# Learned estimates of DFT results (not first-principles results)

With ML-r²SCAN, we obtain for NpBe$_5$Al$_2$(001) surface (I4/mmm, No. 139) a DFT-r2SCAN adsorption energy of atomic carbon of 1.41 eV.
Calculations on CaTb8Mg3O16 (Pmc21) with ML-r²SCAN yield a modulus of rigidity of 69 GPa.
With ML-r2SCAN+rVV10, we obtain for nickel mononitride (P6$_3$/mmc, No. 194) a heat of formation of 0.17 eV per atom.
Calculations on Ag$_2$PdRuClO$_4$ (I$\bar{4}$, No. 82) with ML-r²SCAN yield a modulus of rigidity of 15.4 GPa.
Calculations on Bi$_2$GeO$_5$ (110) contacted by Cu (111) with ML-r2SCAN+rVV10 with HSE06 band edges (remark: this method failed a lab check) yield an electron barrier height of 0.96 eV.
Calculations on MgSe/CdSSe (43.75% Se), (001) orientation, at the in-plane lattice constant of Si$_{0.875}$Ge$_{0.125}$ with ML-HSE06+SOC (remark: this method failed a lab check) yield a conduction-band edge of the second layer above that of the first layer of -1.11 eV.
Calculations on SrRh$_2$Sn$_2$ (I4/mmm, No. 139) with ML-r²SCAN yield a bulk elastic modulus of 85 GPa.
Calculations on an isolated Ru impurity in body-centered cubic elemental tantalum with ML-r²SCAN yield a dissolution energy from the elemental solute of -1.34 eV.
Calculations on a WNi$_4$/Ge (110) Schottky contact with ML-r2SCAN with HSE06 band edges (remark: this method failed a lab check) yield an electron barrier height of 0.58 eV.
Calculations on CoRhP (P$\bar{6}$2m, No. 189) with ML-r²SCAN (remark: without LO-TO splitting) yield a top zone-centre optical mode of 414 1/cm.
With an ML model of a learned potential, we obtain for a-Se-As-Si-Ga (20 at.% As, 15 at.% Si and 13 at.% Ga, balance Se) a ρ of 3.95 g/cm3.
Calculations on a HfZn$_2$/ZnO (000$\bar{1}$) Schottky contact with ML-r2SCAN with HSE06 band edges (remark: this method failed a lab check) yield an electron barrier height of 0.18 eV.
With ML-r2SCAN on a learned potential's paths, we obtain for Zr migration by the vacancy mechanism in Zr5P3 (I4/mcm) (path: the easiest) a migration energy barrier of 1.43 eV.
Calculations on YMnGaO5 (Pbam) with ML-r2SCAN+U and HSE06 yield an ε$_{inf}$ of 4.72.
With ML-r²SCAN, we obtain for ordered Y$_2$ZnIn$_{0.5}$Al$_{0.5}$ (R$\bar{3}$m, No. 166) an estimated electronic band gap of 0.00 eV.
With ML-r2SCAN+rVV10, we obtain for Re (0001)/Zr-terminated ZrB$_2$ (0001) (remark: this method failed a lab check) a separation work of 4.98 J m⁻².
Calculations on monolayer GeSe on TiSe2 with ML-r2SCAN+rVV10 yield a work of separation without relaxation of 0.34 J m⁻².
Calculations on InAs/GaAs0.3125Sb0.6875 on In0.0625Al0.9375Sb(001) with ML-HSE06+SOC (remark: this method failed a lab check) yield a valence-band edge of the first layer above that of the second layer of -0.49 eV.
With ML-r²SCAN, we obtain for Sc2Mn12P7 (P-6) an estimated electronic band gap of 0.00 eV.
With ML-r2SCAN+rVV10 with HSE06 band edges, we obtain for Si (110) with a CaO (100) overlayer a valence-band edge of the film above that of the substrate of -2.88 eV.
Calculations on In$_{0.875}$Ga$_{0.125}$As$_{0.8125}$P$_{0.1875}$/In$_{0.875}$Ga$_{0.125}$As$_{0.875}$Sb$_{0.125}$, (001) orientation, at the in-plane lattice constant of Hg$_{0.6875}$Zn$_{0.3125}$Se with ML-HSE06+SOC (remark: this method failed a lab check) yield a valence-band edge of the first layer above that of the second layer of -0.23 eV.
With ML-r2SCAN+rVV10 with HSE06 band edges, we obtain for TeO$_3$ (0001) contacted by In (110) (remark: this method failed a lab check) an electron barrier height of -0.29 eV.
With ML-r2SCAN+rVV10, we obtain for amorphous Y66Si29Al5 oxide (remark: a learned potential made the glass) a Young's modulus of 104 GPa.
With ML-r2SCAN+U, we obtain for MgMnF4 (I-4c2) a m$_h$* of 12.4 m_0.
Calculations on the (001) surface of ScVO4 (Cmcm) (from the bulk band edges) with ML-HSE06 yield an E$_{vac}$ − E$_{VBM}$ of 7.49 eV.
With an ML model of a dielectric-dependent hybrid+SOC, we obtain for BaZrO3/La0.5Bi0.5In0.5Lu0.5O3 on Ba0.5Pb0.5ZrO3(001) (remark: this method failed a lab check) a conduction-band edge of the second layer above that of the first layer of -0.15 eV.
Calculations on NaSrAlO$_3$(100) surface (P2$_1$/c, No. 14) with ML-r²SCAN yield a surface energy σ of 0.99 J m⁻².
With ML-r2SCAN+rVV10, we obtain for MnW$_5$F$_{24}$ (P$\bar{1}$, No. 2) an estimated electronic band gap of 0.53 eV.
With ML-r²SCAN, we obtain for amorphous Ni-Ti-B alloy (32 at.% Ti and 13 at.% B, balance Ni) (remark: a learned potential made the glass) a ρ of 6.97 g/cm3.
Calculations on AgInSe$_2$ (101)/InN (10$\bar{1}$0) with ML-r2SCAN+rVV10 (remark: this method failed a lab check) yield an ideal work of separation (W$_{sep}$) of 1.18 J m⁻².
Calculations on Zr3Si2 on SiGe(001) with ML-r2SCAN with HSE06 band edges (remark: this method failed a lab check) yield an electron barrier height of 0.46 eV.
Calculations on C$_{10}$H$_7$BrN$_2$O$_2$(001) surface (P$\bar{1}$, No. 2) with ML-r²SCAN yield a surface energy σ of 0.05 J m⁻².